Surrogate-model predictions for known or invented materials:

When amorphous Sb0.32Te0.37Se0.31 is calculated with ML-r2SCAN+rVV10 (remark: a learned potential made the glass), the average coordination number is 2.5. We ran ML-r²SCAN on amorphous Co0.41Sr0.24P0.35 (remark: a learned potential made the glass) and found that its average coordination number is 9.4. We ran ML-r2SCAN+rVV10 on amorphous Si0.36Te0.23Se0.41 (remark: a learned potential made the glass) and found that its average coordination number is 2.7. When amorphous Mg67B14N19 at 3.011 g/cm³ is calculated with ML-r2SCAN+rVV10 (remark: a learned potential made the glass; the potential biases the coordination), the average coordination number is 6.6. We ran ML-r2SCAN+rVV10 on amorphous Ga0.17Si0.52Te0.21Se0.1 (remark: a learned potential made the glass) and found that its average coordination number is 3.5. We ran ML-r2SCAN+rVV10 on amorphous Zr0.76H0.24 (2.240 g/cm3) (remark: a learned potential made the glass; the potential biases the coordination) and found that its average coordination number is 8.7. We ran ML-r2SCAN+rVV10 on amorphous P0.2Se0.05S0.75 (remark: a learned potential made the glass) and found that its average coordination number is 2.3. When amorphous Ni0.24B0.38N0.21H0.17 (3.049 g/cm3) is calculated with ML-r2SCAN+rVV10 (remark: a learned potential made the glass; the potential biases the coordination), the average coordination number is 5.0. When amorphous Zn0.04Te0.96 is calculated with ML-r2SCAN+rVV10 (remark: a learned potential made the glass), the average coordination number is 2.4. We ran ML-r2SCAN+rVV10 on amorphous Ge7S48Te45 (remark: a learned potential made the glass) and found that its average coordination number is 2.2. When amorphous Ge14S48Te38 is calculated with ML-r2SCAN+rVV10 (remark: a learned potential made the glass), the average coordination number is 2.3. When amorphous Mn0.54Co0.29Hf0.17 is calculated with ML-r²SCAN (remark: a learned potential made the glass), the average coordination number is 12.3. When amorphous Ga0.55In0.17Ge0.18Sb0.1 is calculated with ML-r2SCAN+rVV10 (remark: a learned potential made the glass), the average coordination number is 5.5. When amorphous P51Ge7S42 is calculated with ML-r2SCAN+rVV10 (remark: a learned potential made the glass), the average coordination number is 2.7. When amorphous Ga0.38Te0.48Se0.14 is calculated with ML-r2SCAN+rVV10 (remark: a learned potential made the glass), the average coordination number is 3.2. We ran ML-r2SCAN+rVV10 on amorphous Ge47In26Se27 (remark: a learned potential made the glass) and found that its average coordination number is 3.7.